Compound & Space group & System & Theory & Remark & Result \\
\hline
GaSiB2O6 & P-1 & - & ML-r²SCAN+U & - & formation energy per atom -2.49 eV/atom \\
Cu3Au(111) on YF3(111) (β-YF3 structure) & - & - & ML-r²SCAN+rVV10 & this method failed a lab check & work of separation 0.53 J/m2 \\
CoAlTi$_2$ & P6$_3$/mmc, #194 & - & ML-DFT-r2SCAN & - & electron-phonon resistivity at 300 K 66 uOhm cm \\
Cs2CdPdCl6 & I4/mmm & - & ML-r²SCAN+rVV10 & - & bulk modulus 29.0 GPa \\
Ga$_4$Cu$_2$Si$_4$GePt & P4/m, #83 & - & ML-DFT-r2SCAN & - & formation energy per atom -0.05 eV/atom \\
CsGdMnTe3 & Cmcm & - & ML-r²SCAN+rVV10 & - & modulus of rigidity 12.6 GPa \\
interface of β-(Al$_x$Ga$_{1-x}$)$_2$O$_3$ (x = 0.625) with β-Al$_{1.5}$In$_{0.25}$Ga$_{0.25}$O$_3$ on β-Ga$_2$O$_3$($\bar{2}$01) & - & - & an ML model of a dielectric-dependent hybrid+SOC & this method failed a lab check & band offset CBM(second layer) − CBM(first layer) 0.00 eV \\
SnCa$_3$O$_3$Te & Pmn2$_1$, #31 & (110) slab & an ML model of the study of adsorption in HSE06+D4 (starting from r²SCAN's structures) & - & E$_{ads}$(H) from HSE06+D4 0.00 eV \\
ordered InAs$_{0.6}$P$_{0.4}$ & Cmc2$_1$, #36 & - & ML-DFT-r2SCAN & - & bulk modulus 62 GPa \\
TiAlKO$_4$ & P31c, #159 & (10$\bar{1}$1) slab & ML-DFT-r2SCAN & - & ionization energy 5.45 eV \\
ErPt & Cmcm & - & ML-DFT-r2SCAN & 4f levels left out & estimated band gap 0.00 eV \\
Sc2Cu3 & Cmcm & - & ML-DFT-r2SCAN & - & ħω_p 3.97 eV \\
Y$_2$O$_3$ (yttrium sesquioxide) & Ia$\bar{3}$, #206 & (111) slab & ML-DFT-r2SCAN & - & ionization energy 5.69 eV \\
amorphous Fe56B33Si11 & - & - & ML-DFT-r2SCAN & a learned potential made the glass & density (d) 6.60 g/cm^3 \\
C$_2$F$_4$ (perfluoroethylene) & P2$_1$/c, #14 & B interstitial & an ML model of the study of a defect (r²SCAN+rVV10, against HSE06's band edges) & further charges may be stable & defect formation energy (DFE) with E$_F$ at the center of the band gap, under defect-favoring growth conditions 4.89 eV \\
Nb$_4$N$_5$/GaN(000$\bar{1}$) metal-semiconductor junction & - & - & ML-DFT-r2SCAN & - & interfacial energy σ 1.00 J/m2 \\
NaAl(RuO3)(OH)2 & Imma & - & ML-DFT-HSE06 & - & clamped-ion dielectric permittivity ε(∞) 3.90 \\
SrPd2Al2 & Pnma & (210) surface & ML-DFT-r2SCAN & - & work function φ 3.54 eV \\
GaSiCN & Pmc2$_1$, #26 & - & ML-DFT-r2SCAN & - & electronic part of the relative permittivity at the r²SCAN level 5.92 \\
AuAl2 on Si(001), with segregated H & - & - & ML-r²SCAN with HSE06 band edges & this method failed a lab check & n-type barrier height 0.65 eV \\
Hf$_2$ScCrSrN$_5$ & R3m, #160 & (10$\bar{1}$10) slab & ML-RPBE & - & E$_{ad}$ of C using RPBE 2.89 eV \\
KAg3Sn4Ge3Si3As12 & C2 & - & ML-r²SCAN+rVV10 & - & formation energy per atom -0.09 eV/atom \\
Ga$_3$Pd$_4$Sr$_2$ & Cmce, #64 & (021) slab & an ML model of the study of adsorption in HSE06+D4 (starting from r²SCAN's structures) & - & E$_{ads}$(S) from HSE06+D4 -2.27 eV \\
NiSi$_2$(110)/single-layer GaSe junction & - & - & ML-r²SCAN+rVV10 & - & unrelaxed separation energy per unit area 0.33 J/m2 \\